Approximate values: calculated results with some random noise added.

Method: approximate r²SCAN (VASP, on a learned potential's structure, cutoff ev: 450, mesh ang: 32, semicore: True); property: segregation energy per defect; structure: a (11-22) GB in ruthenium decorated with S in void 1 and missing both its loosely packed and its tightly packed Ru atom; value: -1.96 eV.
Q: What is the approximate DFT-r2SCAN transition level above valence band (-1/-2) for the complex formed by carbon at the aluminum position and magnesium at the aluminum position in α-Al$_{2}$O$_{3}$? A: about 4.6 eV.
Note that the approximate r²SCAN (VASP, unrelaxed) segregation energy from the bulk for Sb substituting for Si in plane 3 (site 1, 4 Si neighbors) at the a-Ti$_{0.50}$Si$_{0.50}$/Si interface, sample 17 is about -0.4 eV.
Within approximate r²SCAN+rVV10 with HSE06 band edges, the hole barrier from the lower sheet into the upper for the MgAl$_{2}$Se$_{4}$/GeS vdW heterojunction (remark: this method failed a lab check: barrier for holes) comes to 0.07 eV.
The approximate DFT-HSE06 data give the transition level below conduction band (+1/0) for the complex formed by lithium at the gallium position and zirconium at the gallium position in β-Ga$_{2}$O$_{3}$ (C2/m, no. 12) as 3.53 eV.
Within approximate r²SCAN+rVV10 with HSE06 band edges, the electron barrier from the lower sheet into the upper for the HfSSe/W$_{0.25}$Mo$_{0.75}$Te$_{2}$ vdW heterojunction comes to about -0.7 eV.
Going by approximate PBE0, the binding energy (positive if they attract) (Al_Si(+1) + Al_Si(+1) → Al_Si–Al_Si(+2)) for Al on Si's site next to Al on Si's site in ZrSiO4 (I41/amd) (remark: Al_Si–Al_Si(+2) can rearrange into a lower defect; the host may rearrange around Al_Si–Al_Si(+2)) should be 0.98 eV.
This section concerns vacancy-mediated aluminum diffusion on the titanium sublattice in Ti (P6$_{3}$/mmc, no. 194, hcp), whose solute-vacancy binding energy (positive if they attract) in approximate DFT-r2SCAN is 0.10 eV.
Going by approximate DFT-HSE06, the binding energy (positive if they attract) (between neutral defects) for a vacancy of Y next to interstitial H in cubic Y2O3 (Ia-3) should be about 4.70 eV.
If approximate DFT-HSE06 is used for the complex formed by aluminum at the silicon position and antisite nitrogen on the oxygen sublattice in sinoite (N$_{2}$OSi$_{2}$), the resulting binding energy (positive if they attract) (between neutral defects) is 0.21 eV.
